Surrogate-model predictions

formula & method & remark & separation work [J/m2] \\
\hline
TaSb$_2$(001)/BaO$_2$(110) junction & ML-estimated r2SCAN+rVV10 & this method failed a lab check: work of separation & 3.8 \\